# Output of a DFT surrogate for possibly hypothetical materials

Within ML-r²SCAN, a crystalline aluminum nitride electrode on a-ZrO<sub>2</sub>, with 2 interfacial O atoms per nm² (remark: a learned potential made the glass) is found to have an ideal work of separation with unrelaxed surfaces of 4.1 J m-2.
Within ML-r2SCAN+rVV10, a-Si<sub>0.73</sub>Ba<sub>0.27</sub>O<sub>0.725</sub>N<sub>0.67</sub> (remark: a learned potential made the glass) is found to have a tensile modulus of 90 GPa.
CuPd(110) on PbF2(111) (fluorite structure) was studied in ML-r2SCAN+rVV10 with HSE06 band edges, where its n-type Schottky barrier height equals 2.6 eV.
Within ML-HSE06, monoclinic Ga<sub>2</sub>Ce<sub>2</sub>O<sub>7</sub> (C2/c, monoclinic) is found to have an estimated energy gap of 3.7 eV.
A V<sub>Ga</sub> center in cubic LiGa<sub>5</sub>S<sub>8</sub> (F-43m, cubic) (optimal growth conditions for forming the defect) was studied in ML-r2SCAN with HSE06 band edges (remark: further charges may be stable), where its ΔH<sub>f</sub> (E<sub>F</sub> = E<sub>VBM</sub> + E<sub>g</sub>/2) equals 1.9 eV.
Within ML-r²SCAN, monoclinic LaHf<sub>2</sub>Nb<sub>3</sub>Co<sub>6</sub>B<sub>4</sub>C<sub>4</sub> (Pm, monoclinic) is found to have an intrinsic resistivity at 300 K of 68 μΩ·cm.
Fm-3m CoSi2(110) on Fm-3m RbI(100) was studied in ML-r2SCAN+rVV10 (remark: this method failed a lab check), where its ideal work of separation (W<sub>sep</sub>) equals 0.3 J m-2.
NaHoS<sub>2</sub>(0001) grown on magnesium bismuthate (101), fit 2 was studied in ML-r2SCAN+rVV10 (remark: this method failed a lab check), where its ideal work of separation (W<sub>sep</sub>) equals 1.2 J m-2.
Within ML-HSE06 + SOC, the junction between In<sub>x</sub>Ga<sub>1−x</sub>P (x = 0.625) and In<sub>x</sub>Al<sub>1−x</sub>P (x = 0.75), strained to InP (001) (remark: this method failed a lab check) is found to have a valence band offset of the first layer with respect to the second layer of 0.2 eV.
Within ML-r²SCAN, the (Hf_Au + Au_Hf) defect complex in cubic Ni<sub>2</sub>HfAu (Fm-3m, cubic) (charge: 0) is found to have a defect formation energy E<sub>form</sub> of a closely spaced antisite pair of 2.1 eV.
a (10-14)-oriented rhombohedral ordered BaZrSb<sub>0.5</sub>As<sub>1.5</sub> surface (R-3m, rhombohedral) was studied in ML-r2SCAN+rVV10, where its surface energy σ equals 0.6 J m-2.
the ruthenium(10-10)–1L bismuth oxychloride interface was studied in ML-r2SCAN+rVV10 with HSE06 band edges (remark: this method failed a lab check), where its n-type Schottky barrier height equals -0.3 eV.